Estimates, from a fitted model

ML-estimated band gap [electron volts]
ErInTl<sub>2</sub>Te<sub>4</sub> 0.84
P-3m1 NdAgCdP2 0.96
Co<sub>0.06</sub>Sr<sub>1.94</sub>MnO<sub>2</sub>Cu<sub>2</sub>S<sub>2</sub> 1.94
Al<sub>4</sub>SmNaS<sub>8</sub> 3.22
BiRb<sub>4</sub>Ge<sub>3</sub>Se<sub>7</sub> 1.59
Ga(ClO3)3 6.68
Bi<sub>2</sub>BaSe<sub>4</sub> 0.66
Tl2Sn(AuS2)2 1.96